Values estimated by a neural network for real and hypothetical materials

Calculations on the In(001)/1L-BiOI junction with ML-r²SCAN+rVV10 yield an unrelaxed work of separation W_sep of 0.30 J/m^2.
Calculations on Ra2Zn3Sn3Se8 in C2/c with ML-r²SCAN+rVV10 yield a K0 of 36.9 GPa.
Calculations on Li as a dilute alloying solute in Ca in Im-3m with ML-r2SCAN yield an E_sol relative to the pure solute element of 0.44 eV.
Calculations on a (112)-oriented Sn3Mg2In9 surface in Immm with ML-r2SCAN yield an electron work function of 3.98 eV.